Machine-learning estimates, not calculations

At the estimated r2SCAN+rVV10 level, CaBr₂ (010) (Pnnm) covered by MoP (101̄1) (P6̄m2) (remark: this method failed a lab check: work of separation) shows a work of separation of 0.88 J/m².

According to estimated r2SCAN+rVV10, SrTl (110) (Pm3̄m) covered by BaAg₅ (0001) (P6/mmm) has a work of separation of 1.55 J/m².

According to estimated r2SCAN+rVV10, P21/m HfSe3(001) on Pm-3m Rb3AuO(110) has a work of separation of 0.4 J/m².

According to estimated r2SCAN+rVV10, TaB (001) (Cmcm) covered by V (110) (Im3̄m) has a work of separation of 5.24 J/m².